Formula & Symmetry & System & Functional & Remark & Result \\
\hline
BaAgO2 (barium silver oxide) & P4/mmm, #123 & (104) slab & ML-r²SCAN & - & workfunction 4.26 eV \\
NiSn4Pd intermetallic & P4/mmm, #123 & - & ML-r²SCAN & - & E_form -0.20 eV per atom \\
melt-quenched amorphous Si12.7B11.6La8.9Ba5.4O61.5 & - & - & ML-r2SCAN+rVV10 & a learned potential made the glass & modulus of elasticity in tension 58 GPa \\
KSbO3(100) & Pn-3, #201 & - & ML-r²SCAN & - & E_vac − E_VBM 4.62 eV \\